Estimates for ideal, clean interfaces

## SrCN2(01-12)/SiGe(110)
estimated r2SCAN+rVV10 results
W_sep: 1.23 J/m2

## Nb4O5(201)/Ba2NF(01-12)
estimated r2SCAN+rVV10 results
remark: this method failed a lab check: work of separation
W_sep: 0.56 J/m2

## I4/mmm In(001) on Pnma CaMnO3(010)
estimated r2SCAN+rVV10 results
remark: this method failed a lab check: work of separation
W_sep: 1.56 J/m2

## WP2(010)/V3Si(100)
estimated r2SCAN+rVV10 results
W_sep: 3.66 J/m2

## Ta2Ni(211)/PbSe(100)
estimated r2SCAN+rVV10 results
remark: this method failed a lab check: work of separation
W_sep: 2.4 J/m2

## Pm-3m HfRu(100) on P21/c Pt5Se4(001)
estimated r2SCAN+rVV10 results
W_sep: 3.42 J/m2

## TiC(100)/Ag2BaGeS4(001)
estimated r2SCAN+rVV10 results
remark: this method failed a lab check: work of separation
W_sep: 0.75 J/m2

## Mg2Sn(110)/BeO(11-20)
estimated r2SCAN+rVV10 results
W_sep: 0.36 J/m2

## bcc W(110)/TiSi2(001) (Cmcm)
estimated r2SCAN+rVV10 results
W_sep: 4.35 J/m2

## Pm-3m NdCd(100) on C2/m Pt3Si(110)
estimated r2SCAN+rVV10 results
W_sep: 3.97 J/m2

## LiGa(100)/Ga4GeO8(20-1)
estimated r2SCAN+rVV10 results
remark: this method failed a lab check: work of separation
W_sep: 0.88 J/m2

## Fm-3m Ir(100) on R-3m CaCN2(01-12)
estimated r2SCAN+rVV10 results
remark: this method failed a lab check: work of separation
W_sep: 1.36 J/m2